Estimated by a model fitted to DFT

{"formula": "zinc-blende SiC", "case": "substitutional Cl on the Si sublattice paired with interstitial H", "xc": "ML-HSE06", "neutral complex dissociation energy [eV]": 2.62}
{"formula": "sinoite (Si2N2O)", "case": "Cl_i defect as a nearest neighbour of N at a site normally held by O", "xc": "ML-HSE06", "binding energy (positive if they attract) (between neutral defects) [eV]": 2.59}
{"formula": "rhombohedral LaAlO3", "case": "Ag in place of one Al atom next to a Ta_La substitution", "xc": "estimated HSE06", "neutral complex dissociation energy [eV]": 7.16}
{"formula": "α-Al2O3", "case": "complex of a Cl atom at an interstitial site and interstitial Cu", "xc": "estimated HSE06", "remark": "shallow levels aren't counted", "0/-2 charge-state transition energy above the VBM [eV]": 7.47}
{"formula": "hafnon (HfSiO4)", "case": "nearest-neighbour pair of a single Si atom replacing Hf and Zr occupying one Si site", "xc": "ML-HSE06", "association energy for Si_Hf(+1) + Zr_Si(0) → Si_Hf–Zr_Si(+1) [eV]": 1.01}
{"formula": "zinc-blende ZnS", "case": "N_S-H_i pair", "xc": "ML-predicted HSE06", "binding energy evaluated at mid-gap [eV]": 2.14}
{"formula": "Hf0.5Zr0.5O2 in hafnia's polar orthorhombic form, with Hf and Zr in alternate (001) planes", "case": "nearest-neighbour pair of Sr at a site normally held by Zr and the O vacancy", "xc": "ML-HSE06", "remark": "shallow levels aren't counted", "position of the -2/-4 level above the VBM [eV]": 5.36}
{"formula": "silicon", "case": "As on the Si site paired with a Pd atom occupying a Si site", "xc": "ML-HSE06", "remark": "shallow levels aren't counted", "position of the +1/0 level above the VBM [eV]": 0.55}
{"formula": "wurtzite ZnO", "sg": "P63mc", "case": "S on the O site next to a C interstitial", "xc": "surrogate HSE06", "remark": "shallow levels aren't counted", "+1/0 charge-state transition energy above the VBM [eV]": 1.85}
{"formula": "polar orthorhombic HfO2", "case": "K interstitial beside a vacant Hf site", "xc": "ML-predicted HSE06", "complex binding energy, v_Hf(0) + K_i(+1) → v_Hf–K_i(+1) [eV]": 1.98}
{"formula": "zircon, ZrSiO4", "case": "complex of substitutional sodium on the silicon sublattice and interstitial fluorine", "xc": "ML-estimated HSE06", "binding energy of the -2 complex [eV]": 1.28}
{"formula": "bixbyite In2O3", "case": "1NN complex of W occupying one In site with the Sc-on-In substitution", "xc": "ML-estimated HSE06", "binding energy (positive if they attract) (Fermi level at mid-gap) [eV]": 0.16}